Estimated by a model fitted to DFT

Task: estimate the ML-predicted r2SCAN+rVV10 result for a film of platinum manganese (001) [P4/mmm] on cadmium tin arsenide (100) [I-42d] (remark: this method failed a lab check: work of separation).
Answer: work of separation 2.13 J/m²

Task: estimate the ML-predicted r2SCAN+rVV10 result for a film of lithium fluoride (100) [Fm-3m] on CaMg2As2(10-11) [P-3m1].
Answer: work of separation 0.44 J/m²

Q: What does ML-predicted r2SCAN+rVV10 give for a film of indium monotelluride (100) [Fm-3m] on potassium zinc fluoride (110) [Pm-3m] (remark: this method failed a lab check: work of separation)?
A: The work of separation is 0.38 J/m².

Task: estimate the ML-predicted r2SCAN+rVV10 result for a film of thulium oxyiodide (001) [P4/nmm] on praseodymium(III) oxide (0001) [P-3m1].
Answer: work of separation 0.72 J/m²

Task: estimate the ML-predicted r2SCAN+rVV10 result for P-6m2 TaN(10-10) on Fm-3m ThP(100).
Answer: work of separation 1.69 J/m²

Q: What does ML-predicted r2SCAN+rVV10 give for a film of Pd3Sn(100) [Pm-3m] on silver zinc tin sulfide (001) [I-42m] (remark: this method failed a lab check: work of separation)?
A: The work of separation is 1.58 J/m².

Q: What does ML-predicted r2SCAN+rVV10 give for a film of YbIn(100) [Pm-3m] on Rb2HgO2(001) [I4/mmm] (remark: this method failed a lab check: work of separation)?
A: The work of separation is 0.7 J/m².

Task: estimate the ML-predicted r2SCAN+rVV10 result for a film of aluminum(111) [Fm-3m] on praseodymium oxyselenide (0001) [P-3m1] (remark: this method failed a lab check: work of separation).
Answer: work of separation 1.16 J/m²